Surrogate-model predictions for materials that may not exist:

ML-r2SCAN+U gives hexagonal SrFeSn2O6 (P6_3/mcm) an energy of the lowest non-ferromagnetic order relative to the ferromagnetic state of -3 meV per magnetic atom.
ML-DFT (r2SCAN) predicts that tetragonal LaAsSn5 (P4/mmm) has an avg. Im ε_inter for λ from 800 to 2500 nm of 57.
ML-DFT (r2SCAN) predicts that triclinic Sr2V2O7 (P-1) has a wavenumber of the most intense infrared band of 764 1/cm.
ML-DFT (r2SCAN) gives tetragonal BaMg2V2Te8 (I4_1/acd) an estimated change in the smallest direct energy gap per unit volumetric strain of 1.1 eV.